Estimates only: a machine-learned model predicted what each named method would give, and no value below is a calculation or measurement. Some random noise has been added.

According to ML-HSE06, the binding energy (separated minus paired, all defects neutral) for a complex of a single Mg atom replacing Si and B substituting for Si at nearest-neighbour separation in Si equals 0.8 eV.
The ML-r2SCAN number for the segregation energy (dopant energy at the best interface site minus that inside the semiconductor) of Lu on SiGe(001) with an interstitial Mn atom at the interface (remark: an idealized interface) is -1.9 eV.
For reference, the ML-r2SCAN relaxed work of separation for Os(0001) on TiSi2(010) (C54 structure) with O at a dose of 8.6e14 cm^-2 between them (remark: not checked against measurements) is 1.5 J/m².
With ML-r2SCAN, the film-substrate work of separation (including relaxation, with the impurity remaining on the surface where it is more stable) for Ce(001) deposited over an amount of Cl equivalent to 1.50 ML on Ta2C(01-12) (anti-CdI2 structure) (remark: not checked against measurements) is 0.4 J/m2.
The table lists the ML-HSE06 vacancy-dopant cluster binding energy (amount by which the neutral cluster lies below all its isolated neutral parts) for a vacancy decorated with three Mg on adjacent substitutional sites in Ge as 3.63 eV.
